SrSe3 (space group P-1) | ML-r²SCAN+rVV10 shifted to the HSE06 gap | ideal solar cell efficiency for a 0.5 μm thick absorber with direct absorption only: 28.6 %
NiBC9N3F5 (space group P1) | ML-r²SCAN shifted to the HSE06 gap | ideal solar cell efficiency for a 0.5 μm thick absorber with direct absorption only: 15.5 %
Gd2Bi15Au3Se36S4 (space group P-1) | ML-r²SCAN+rVV10 shifted to the HSE06 gap | ideal solar cell efficiency for a 0.5 μm thick absorber with direct absorption only: 24.4 %
Rh<sub>2</sub>GeS<sub>5</sub> (space group P2/m, #10) | ML-r²SCAN+rVV10 shifted to the HSE06 gap | ideal solar cell efficiency for a 0.5 μm thick absorber with direct absorption only: 20.9 %
cesium rubidium calcium antimonide CsRbCa<sub>2</sub>Sb<sub>2</sub> (space group P4mm, #99) | ML-r²SCAN+rVV10 shifted to the HSE06 gap | ideal solar cell efficiency for a 0.5 μm thick absorber with direct absorption only: 12.7 %
RbGeNi<sub>2</sub>Br<sub>8</sub> (space group P-1, #2) | ML-r²SCAN+U+rVV10 shifted to the HSE06 gap | ideal solar cell efficiency for a 0.5 μm thick absorber with direct absorption only: 23.9 %
calcium magnesium cadmium selenide Ca<sub>2</sub>MgCd<sub>6</sub>Se<sub>9</sub> (space group Cc, #9) | ML-r²SCAN shifted to the HSE06 gap | ideal solar cell efficiency for a 0.5 μm thick absorber with direct absorption only: 16.1 %
LiNdTe2S6 (space group P-1) | ML-r²SCAN shifted to the HSE06 gap | ideal solar cell efficiency for a 0.5 μm thick absorber with direct absorption only: 19.4 %
C<sub>3</sub>H<sub>5</sub>FCu<sub>2</sub>N<sub>4</sub>S (space group P-1, #2) | ML-r²SCAN+rVV10 shifted to the HSE06 gap | ideal solar cell efficiency for a 0.5 μm thick absorber with direct absorption only: 1.1 %
Ni(NH3)4(SCN)2 (space group C2/m) | ML-r²SCAN+rVV10 shifted to the HSE06 gap | ideal solar cell efficiency for a 0.5 μm thick absorber with direct absorption only: 0.0 %
In<sub>2</sub>CdGeO<sub>6</sub> (space group R3, #146) | ML-r²SCAN+U shifted to the HSE06 gap | ideal solar cell efficiency for a 0.5 μm thick absorber with direct absorption only: 2.2 %
lead bismuth sulfide Pb<sub>2</sub>Bi<sub>2</sub>S<sub>5</sub> (space group Pnma, #62) | ML-r²SCAN+rVV10 shifted to the HSE06 gap | ideal solar cell efficiency for a 0.5 μm thick absorber with direct absorption only: 23.6 %
calcium lanthanum gallium telluride Ca<sub>2</sub>LaGaTe<sub>5</sub> (space group Cmc2<sub>1</sub>, #36) | ML-r²SCAN+rVV10 shifted to the HSE06 gap | ideal solar cell efficiency for a 0.5 μm thick absorber with direct absorption only: 26.9 %
SrNb2Si4O14 (space group Pc) | ML-r²SCAN shifted to the HSE06 gap | ideal solar cell efficiency for a 0.5 μm thick absorber with direct absorption only: 0.1 %
IrLuSbO<sub>6</sub> (space group P312, #149) | ML-r²SCAN shifted to the HSE06 gap | ideal solar cell efficiency for a 0.5 μm thick absorber with direct absorption only: 23.7 %
Sr2CdAsP (space group P21/m) | ML-r²SCAN+rVV10 shifted to the HSE06 gap | ideal solar cell efficiency for a 0.5 μm thick absorber with direct absorption only: 28.4 %